Surrogate-model predictions for known or invented materials (not calculations):

Calculations on CaAg on an AlGaN2 (0001) substrate with ML-r2SCAN meta-GGA yield an interfacial energy γ of 0.85 J m-2.

With ML-r2SCAN meta-GGA, we obtain for Cr on an AlGaN2 (0001) substrate an interfacial energy γ of 1.81 J m-2.

Calculations on Mo3S4 on Si(110), with segregated H with ML-r2SCAN meta-GGA yield an interfacial energy γ of 0.75 J m-2.

Calculations on ScNi2Ga on an AlGaN2 (10-10) substrate with ML-r2SCAN meta-GGA yield an interfacial energy γ of 0.29 J m-2.